Machine-learning estimates for real and hypothetical materials (not calculations)

- Na₄NiPtO₄ [Pmmm]: ML-PBEsol+U high-frequency relative permittivity 4.56
- bilayer CuTe2I: ML-r2SCAN+rVV10 (remark: this method failed a lab check) work of separation 0.301 J/m²
- SnO₂(101)–Au(001) interface: ML-r2SCAN+rVV10 with HSE06 band edges φ_Bn 0.11 eV
- ScHfPd₄Pt₂ [R3̄m]: ML-r²SCAN free-carrier plasma frequency 4.01 eV
- Li₂Mo₂O₇ (lithium dimolybdate) [C2/m]: ML-r²SCAN electron effective mass m* 3.4 m_0
- CsK2BAs2 [C2/c]: ML-r2SCAN+rVV10 (remark: without LO-TO splitting) highest Γ-point phonon frequency 1023 cm⁻¹
- CaCoOSe [P63mc], (21-30) surface: ML-r2SCAN+U γ_surf 0.73 J/m²
- C₁₄H₁₀Cu₂P₆O [Pc]: ML-r2SCAN+rVV10 hole effective mass 4.0 m_0
- Sb-Si-Te-Se glass (24 at.% Si, 21 at.% Te and 7 at.% Se, balance Sb): ML-r2SCAN+rVV10 (remark: a learned potential made the glass) formation energy per atom (E_form) 0.08 eV atom⁻¹
- ordered ZnTe₀.₂S₀.₈ [R3m], (101̄7) surface, from the bulk band edges: ML-HSE ionization potential 5.17 eV
- Sc₂BiF [C2/m]: ML-HSE predicted band-gap energy 0.00 eV
- crystalline Ir3MoC4 on amorphous Al2O3 with 4.5 O/nm² between them: ML-r²SCAN (remark: a learned potential made the glass; this method failed a lab check) effective gate work function φ_m,eff 4.96 eV